Estimates for ideal, clean interfaces

ML-r2SCAN+rVV10 run on tantalum borate (110) [I4₁/amd] on indium vanadate (001) [Cmcm] finished: work of interfacial separation = 2.2 J/m2
ML-r2SCAN+rVV10 run on Nb₃Te₄(101̄0) [P6₃/m] on zinc sulfide (100) [F4̄3m] (remark: this method failed a lab check: work of separation) finished: work of interfacial separation = 0.9 J/m2
ML-r2SCAN+rVV10 run on Zr₂InN(0001) [P6₃/mmc] on gallium selenide (0001) [P6̄m2] (remark: this method failed a lab check: work of separation) finished: work of interfacial separation = 1.6 J/m2
ML-r2SCAN+rVV10 run on TiRu(110) [Pm3̄m] on ZnPdF₆(011̄2) [R3̄] (remark: this method failed a lab check: work of separation) finished: work of interfacial separation = 5 J/m2
ML-r2SCAN+rVV10 run on titanium(III) oxide (0001) [R3̄c] on cadmium telluride (110) [F4̄3m] (remark: this method failed a lab check: work of separation) finished: work of interfacial separation = 0.5 J/m2
ML-r2SCAN+rVV10 run on lanthanum scandate (010) (orthorhombic perovskite type)–cadmium(0001) interface (remark: this method failed a lab check: a work of adhesion's change between two substrates) finished: work of separation (WoS) = 1.1 J/m2
ML-r2SCAN+rVV10 run on LaPd₃(100) [Pm3̄m] on silver aluminum selenide (101) [I4̄2d] (remark: this method failed a lab check: work of separation) finished: work of interfacial separation = 1.8 J/m2
ML-r2SCAN+rVV10 run on PdGa(100) [P2₁3] on niobium arsenide (103) [I4₁md] finished: work of interfacial separation = 1.7 J/m2
ML-r2SCAN+rVV10 run on Pm-3m CoAl(110) on Pnma Sb2Se3(100) (remark: this method failed a lab check: work of separation) finished: work of interfacial separation = 1.3 J/m2
ML-r2SCAN+rVV10 run on Ta₂Se(001) [P4/nmm] on vanadium nitride (100) [Fm3̄m] finished: work of interfacial separation = 0.8 J/m2
ML-r2SCAN+rVV10 run on sodium oxide (110) (antifluorite type)–lanthanum(111) interface (remark: this method failed a lab check: a work of adhesion's change between two substrates) finished: work of separation (WoS) = 1.5 J/m2
ML-r2SCAN+rVV10 run on Ti₅Se₄(110) [I4/m] on YGa₂(101̄1) [P6/mmm] finished: work of interfacial separation = 1.2 J/m2